Values estimated by a neural network (not simulated directly).

| Compound | Space group | Theory | Mean electron mass [electron masses] |
|---|---|---|---|
| Cs₂NaYBr₃Cl₃ | R-3m, #166 | ML-r2SCAN+rVV10 | 2.68 |
| Li₂Mn(CO₃)(VO₄) | P2₁/m, #11 | ML-r2SCAN+U | 3.2 |
| K₃Np₃Zn₃Ga₂S₁₂ | Pca2₁, #29 | ML-r2SCAN+rVV10 | 2.8 |
| strontium zincate (SrZnO₂) | Cm, #8 | ML-r2SCAN meta-GGA | 0.37 |
| C₆H₉N₃O₃ | P-31m, #162 | ML-r2SCAN+rVV10 | 3.0 |
| Li₆Cr₂In₂Ga₂S₁₇ | C2/c, #15 | ML-r2SCAN meta-GGA | 5.6 |
| Al₅As₃S₃ | Pc, #7 | ML-r2SCAN+rVV10 | 0.40 |
| strontium tantalum oxide Sr₅Ta₆O₂₀ | P-1, #2 | ML-r2SCAN+rVV10 | 1.14 |